{"compound": "F-43m ZnS(111)A on Pnnm FeAs2(010)", "method": "ML-r²SCAN+rVV10", "shortest distance across [Å]": 2.34}
{"compound": "Pnma Sb2Se3(101)/P4/nmm LaOF(100) interface, coincidence cell 2", "method": "ML-r²SCAN+rVV10", "shortest distance across [Å]": 2.34}
{"compound": "Im-3m Li(110) on F-43m CuI(110)", "method": "ML-r²SCAN+rVV10", "shortest distance across [Å]": 2.56}
{"compound": "Pna21 MgGeN2(010)/Cmce P(010) interface", "method": "ML-r²SCAN+rVV10", "shortest distance across [Å]": 1.72}
{"compound": "Fm-3m NbC(100)/I-42d ZnSnP2(110) interface", "method": "ML-r²SCAN+rVV10", "shortest distance across [Å]": 2.18}
{"compound": "Fm-3m CoSi2(110) on I4/mmm Gd2BiO2(001)", "method": "ML-r²SCAN+rVV10", "shortest distance across [Å]": 2.76}
{"compound": "P6/mmm LaZn5(0001)/P21/c La2Si2O7(001) interface", "method": "ML-r²SCAN+rVV10", "shortest distance across [Å]": 2.11}
{"compound": "Fm-3m NaBr(100)/Fd-3m Si(110) interface", "method": "ML-r²SCAN+rVV10", "shortest distance across [Å]": 2.55}
{"compound": "R-3 NiTiO3(0001)/Pnma BiCuS2(001) interface", "method": "ML-r²SCAN+rVV10", "shortest distance across [Å]": 2.17}
{"compound": "Fm-3m Pt(111)/P-3m1 La2O2S(0001) interface", "method": "ML-r²SCAN+rVV10", "shortest distance across [Å]": 2.10}
{"compound": "R-3c AlF3(0001)/Fd-3m Ge(100) interface, coincidence cell 2", "method": "ML-r²SCAN+rVV10", "shortest distance across [Å]": 2.07}
{"compound": "I4/mcm Hf2Si(101)/Fm-3m ScB12(100) interface", "method": "ML-r²SCAN+rVV10", "shortest distance across [Å]": 2.04}
{"compound": "R-3c GaF3(01-12)/F-43m ScPdSb(110) interface", "method": "ML-r²SCAN+rVV10", "shortest distance across [Å]": 2.01}
{"compound": "P63/mmc Zn(0001)/Pa-3 CuS2(100) interface", "method": "ML-r²SCAN+rVV10", "shortest distance across [Å]": 2.40}
{"compound": "Fm-3m RaF2(111)/R-3m NaN3(01-12) interface", "method": "ML-r²SCAN+rVV10", "shortest distance across [Å]": 2.39}
{"compound": "I4/mmm Ca4Bi2O(001)/C2/c SrSiO3(10-1) interface", "method": "ML-r²SCAN+rVV10", "shortest distance across [Å]": 2.20}
{"compound": "R-3m CdCN2(01-12)/Cm BGa3N4(010) [wurtzite (11-20)] interface", "method": "ML-r²SCAN+rVV10", "shortest distance across [Å]": 1.87}
{"compound": "Fm-3m KCl(100) on Pnma SrZrO3(010)", "method": "ML-r²SCAN+rVV10", "shortest distance across [Å]": 2.68}
{"compound": "P21/m V2O5(001)/Pnnm PtO2(110) interface", "method": "ML-r²SCAN+rVV10", "shortest distance across [Å]": 2.01}
{"compound": "P42/mnm RuO2(110) on C2/m MgMoO4(110)", "method": "ML-r²SCAN+rVV10", "shortest distance across [Å]": 1.97}
{"compound": "I-42d AgInS2(103)/I4/mcm CuAl2(110) interface", "method": "ML-r²SCAN+rVV10", "shortest distance across [Å]": 2.24}
{"compound": "Fm-3m ScS(100)/I-4 Cu2ZnSnS4(001) interface", "method": "ML-r²SCAN+rVV10", "shortest distance across [Å]": 2.48}
{"compound": "P2/c ScTaO4(010) on P63/mmc AuSn(10-10)", "method": "ML-r²SCAN+rVV10", "shortest distance across [Å]": 2.37}
{"compound": "Pm-3m ZrRu(111)/P3121 Te(10-10) interface", "method": "ML-r²SCAN+rVV10", "shortest distance across [Å]": 2.59}
{"compound": "Fm-3m NiSi2(110) on Fm-3m TiN(100)", "method": "ML-r²SCAN+rVV10", "shortest distance across [Å]": 2.48}
{"compound": "I41/amd HfSiO4(110)/P21/m ScY3(001) interface", "method": "ML-r²SCAN+rVV10", "shortest distance across [Å]": 2.16}
{"compound": "Fd-3m ZrW2(110) on P42/nmc HfO2(100)", "method": "ML-r²SCAN+rVV10", "shortest distance across [Å]": 2.05}
{"compound": "Im-3m W(110)/Fm-3m TaC(100) interface", "method": "ML-r²SCAN+rVV10", "shortest distance across [Å]": 2.17}
{"compound": "I4/mmm Nd2O2Te(102) on R-3 Zn2SiO4(11-20)", "method": "ML-r²SCAN+rVV10", "shortest distance across [Å]": 1.90}
{"compound": "P63/mmc AlTi4N3(0001)/P63/mmc Ru(10-10) interface", "method": "ML-r²SCAN+rVV10", "shortest distance across [Å]": 2.38}
{"compound": "Pm-3m CsAu(110) on P212121 BaGeO3(001)", "method": "ML-r²SCAN+rVV10", "shortest distance across [Å]": 2.87}
{"compound": "Pnma Ru4Si3(010)/R-3m CuAlO2(01-12) interface", "method": "ML-r²SCAN+rVV10", "shortest distance across [Å]": 1.83}